monolayer ZrS2 on Ir(111) | ML-r2SCAN+rVV10 | unrelaxed interfacial cleavage energy: 1.67 J/m2
HfS2 monolayer on a Re(0001) electrode | ML-r2SCAN+rVV10 | unrelaxed interfacial cleavage energy: 1.43 J/m2
WSSe monolayer (S side down) on a NiSi2(110) electrode | ML-r2SCAN+rVV10 | unrelaxed interfacial cleavage energy: 0.36 J/m2
monolayer BiOBr on HfTe2 | ML-r2SCAN+rVV10 | unrelaxed interfacial cleavage energy: 0.20 J/m2
monolayer BiOCl on Ir(110) | ML-r2SCAN+rVV10 | unrelaxed interfacial cleavage energy: 0.78 J/m2
monolayer SnS on Pd(110) | ML-r2SCAN+rVV10 | unrelaxed interfacial cleavage energy: 3.01 J/m2
monolayer phosphorene on Cu3Au(111) | ML-r2SCAN+rVV10 | unrelaxed interfacial cleavage energy: 1.22 J/m2
ZrS2 monolayer on a TiC(100) electrode | ML-r2SCAN+rVV10 | unrelaxed interfacial cleavage energy: 0.63 J/m2
monolayer MoS2 on Zn(0001) | ML-r2SCAN+rVV10 | unrelaxed interfacial cleavage energy: 0.47 J/m2
PdS2 monolayer on a ZrC(100) electrode | ML-r2SCAN+rVV10 | unrelaxed interfacial cleavage energy: 0.81 J/m2
α-In2Se3 monolayer (tetrahedral In down) on a Ni(100) electrode | ML-r2SCAN+rVV10 | unrelaxed interfacial cleavage energy: 3.63 J/m2
monolayer PdSe2 on graphite | ML-r2SCAN+rVV10 | unrelaxed interfacial cleavage energy: 0.33 J/m2
HfSe2 monolayer on a Pd(110) electrode | ML-r2SCAN+rVV10 | unrelaxed interfacial cleavage energy: 1.41 J/m2
MoSe2 monolayer on a Pb(111) electrode | ML-r2SCAN+rVV10 | unrelaxed interfacial cleavage energy: 0.43 J/m2
α-In2Se3 monolayer (octahedral In down) on a Cu(110) electrode | ML-r2SCAN+rVV10 | unrelaxed interfacial cleavage energy: 1.42 J/m2
PtS2 monolayer on a Pt3Sn(111) electrode | ML-r2SCAN+rVV10 | unrelaxed interfacial cleavage energy: 1.21 J/m2
WSe2 monolayer on a Mo(110) electrode | ML-r2SCAN+rVV10 | unrelaxed interfacial cleavage energy: 1.32 J/m2
PbI2 monolayer on a TiS2 electrode | ML-r2SCAN+rVV10 | unrelaxed interfacial cleavage energy: 0.20 J/m2
monolayer WSSe (S side down) on Mo(100) | ML-r2SCAN+rVV10 | unrelaxed interfacial cleavage energy: 1.97 J/m2
WSe2 monolayer on a CoSi2(111) electrode | ML-r2SCAN+rVV10 | unrelaxed interfacial cleavage energy: 0.38 J/m2
PtSe2 monolayer on a Ni(111) electrode | ML-r2SCAN+rVV10 | unrelaxed interfacial cleavage energy: 1.63 J/m2
α-In2Se3 monolayer (tetrahedral In down) on a Re(0001) electrode | ML-r2SCAN+rVV10 | unrelaxed interfacial cleavage energy: 3.04 J/m2
ZrNCl monolayer on a Sb(0001) electrode | ML-r2SCAN+rVV10 | unrelaxed interfacial cleavage energy: 0.20 J/m2
HfS2 monolayer on a NbN(100) electrode | ML-r2SCAN+rVV10 | unrelaxed interfacial cleavage energy: 1.54 J/m2
antimonene monolayer on a Pb(111) electrode | ML-r2SCAN+rVV10 | unrelaxed interfacial cleavage energy: 0.42 J/m2
WSi2N4 monolayer on a TiN(110) electrode | ML-r2SCAN+rVV10 | unrelaxed interfacial cleavage energy: 0.68 J/m2
GeS monolayer on a Sb(01-12) electrode | ML-r2SCAN+rVV10 | unrelaxed interfacial cleavage energy: 0.40 J/m2
monolayer SnSe on HfTe2 | ML-r2SCAN+rVV10 | unrelaxed interfacial cleavage energy: 0.33 J/m2
HfS2 monolayer on a PdBi2 electrode | ML-r2SCAN+rVV10 | unrelaxed interfacial cleavage energy: 0.41 J/m2
monolayer PdSe2 on MoSi2(110) | ML-r2SCAN+rVV10 | unrelaxed interfacial cleavage energy: 2.11 J/m2
monolayer MoSi2N4 on NbN(100) | ML-r2SCAN+rVV10 | unrelaxed interfacial cleavage energy: 0.66 J/m2
InSe monolayer on a TaSe2 electrode | ML-r2SCAN+rVV10 | unrelaxed interfacial cleavage energy: 0.24 J/m2